{"compound": "LiNH2SO3", "space_group": "Pca21", "method": "ML-r2SCAN", "shear modulus of elasticity [GPa]": 13.7}
{"compound": "Zr₂SiAsTe₂ homobilayer", "method": "ML-r2SCAN+rVV10", "remark": "this method failed a lab check", "work of adhesion (W_ad) [J m⁻²]": 0.412}
{"compound": "KNbS₆", "space_group": "Cc", "method": "ML-HSE06", "high-frequency dielectric constant ε_∞": 5.03}
{"compound": "RaRuPF", "space_group": "P4/nmm", "method": "ML-r2SCAN", "shear modulus of elasticity [GPa]": 41.8}
{"compound": "AlLaS₃", "space_group": "P2₁/m", "method": "ML-r2SCAN", "remark": "without LO-TO splitting", "maximum zone-center phonon frequency (no LO-TO splitting) [cm⁻¹]": 493}
{"compound": "diamond(111)/TaAl₃ interface", "method": "ML-r2SCAN", "specific interfacial energy [J m⁻²]": 3.26}
{"compound": "WBaPdGa₂", "space_group": "Imm2", "method": "ML-r2SCAN", "predicted E_g [eV]": 0.00}
{"compound": "hexagonal GaN(101̄0)/BaO(100) heterojunction", "method": "ML-r2SCAN+rVV10 with HSE06 band edges", "barrier height for holes going from GaN to BaO [eV]": 0.68}
{"compound": "Al3VO5(OH)3", "space_group": "Pnma", "system": "(120) surface, from the bulk band edges", "method": "ML-r2SCAN+U", "valence band maximum below the vacuum level [eV]": 5.34}
{"compound": "Ag₃TiCl₆", "space_group": "P3̄1c", "method": "ML-HSE06", "predicted E_g [eV]": 2.37}
{"compound": "Co₇Zn₄Si", "space_group": "Immm", "method": "ML-r2SCAN", "bulk modulus B [GPa]": 170}
{"compound": "Sr₂YInO₅(100) surface", "space_group": "P2₁/c", "system": "from the bulk band edges", "method": "ML-r2SCAN", "valence band maximum below the vacuum level [eV]": 5.66}
{"compound": "Cs₂TiCl₅F", "space_group": "I4mm", "method": "ML-r2SCAN+rVV10", "m_h* [m_0]": 2.15}
{"compound": "La₄Te₃As₄S₉", "space_group": "P6̄", "system": "temperature: 300", "method": "ML-r2SCAN", "direction-averaged phonon thermal conductivity of the isotopically pure crystal at 300 K from the Boltzmann transport equation with r2SCAN [W/m·K]": 0.84}
{"compound": "Li₂GaTlSe₄", "space_group": "I-4, No. 82", "system": "technetium replacing gallium, Δμ at the growth limit of lowest defect ΔHf", "method": "ML-r2SCAN+rVV10 with HSE06 band edges", "remark": "further charges may be stable", "midgap formation energy [eV]": 1.18}
{"compound": "SnO2", "space_group": "C2/c", "system": "(110) surface, from the bulk band edges", "method": "ML-HSE06", "valence band maximum below the vacuum level [eV]": 8.83}
{"compound": "GaAsS₄", "space_group": "I4̄", "system": "N substitutional on S (N_{S})", "method": "ML-r2SCAN+rVV10 with HSE06 band edges", "remark": "further charges may be stable", "ε(0/1−) − E_v [eV]": 1.17}
{"compound": "CuZn(110) coating on V₂C(110)", "method": "ML-r2SCAN+rVV10", "remark": "this method failed a lab check", "separation work [J m⁻²]": 3.39}
{"compound": "non-crystalline zirconium tantalum lead oxide (Zr₀.₅₅Ta₀.₃₄Pb₀.₁₁O₂.₀₆)", "method": "ML-r2SCAN+rVV10", "remark": "a learned potential made the glass", "per-atom formation energy [eV per atom]": -3.26}
{"compound": "amorphous Si53Y23Ta24 oxynitride with 23% N", "method": "ML-r2SCAN", "remark": "a learned potential made the glass", "ΔE_form [eV per atom]": -2.64}
{"compound": "LiGeAsS", "space_group": "R3m", "system": "T = 300 K", "method": "ML-r2SCAN", "lattice thermal conductivity κ_l in the absence of isotopic disorder [W/m·K]": 17.1}
{"compound": "Ge₅Pb₃Se₆S₂", "space_group": "P6₃/mmc", "method": "ML-r2SCAN+rVV10", "bulk modulus B [GPa]": 40.8}
{"compound": "NbGe₂Ni₉", "space_group": "P4/mmm", "method": "ML-r2SCAN", "predicted E_g [eV]": 0.00}
{"compound": "Pr₃YNi₃As₇", "space_group": "P6̄", "method": "ML-r2SCAN", "room-temperature resistivity [μΩ·cm]": 49}
{"compound": "Pd₆Si₅", "space_group": "P2₁/m", "system": "Pd–Si exchange defect, charge: 0", "method": "ML-r2SCAN", "energy required to interchange two atoms on nearby lattice sites [eV]": 1.43}
{"compound": "non-crystalline bismuth lead titanium oxide (Bi₀.₆₈Pb₀.₂₅Ti₀.₀₇O₁.₄₁)", "method": "ML-r2SCAN+rVV10", "remark": "a learned potential made the glass", "per-atom formation energy [eV per atom]": -1.42}
{"compound": "WSe₂ monolayer/NiAl(110)", "method": "ML-r2SCAN+rVV10 with HSE06 band edges", "remark": "this method failed a lab check", "n-SBH [eV]": 0.75}
{"compound": "Li₁₈Mo₂WO₁₈", "space_group": "R3̄", "method": "ML-r2SCAN", "bulk modulus B [GPa]": 88}
{"compound": "non-crystalline tantalum silicon zirconium oxide (Ta₀.₇₁Si₀.₂₁Zr₀.₀₈O₂.₃₅₅)", "method": "ML-r2SCAN with HSE06's shift", "remark": "a learned potential made the glass; this method failed a lab check", "predicted Tauc band gap [eV]": 4.84}
{"compound": "Zn₃S₂O", "space_group": "P6₃mc", "method": "ML-r2SCAN", "mean linear CTE at 300 K [ppm/°C]": 6.2}
{"compound": "non-crystalline ITZO (Sn:Zn:In = 50:30:20)", "method": "ML-r2SCAN+rVV10", "remark": "a learned potential made the glass", "Young's modulus E [GPa]": 117}
{"compound": "PbGdFeTiO₆", "space_group": "P1̄", "system": "neutral O vacancy (V_{O}), oxygen chemical potential at its upper limit", "method": "ML-r2SCAN", "E_f [eV]": 4.13}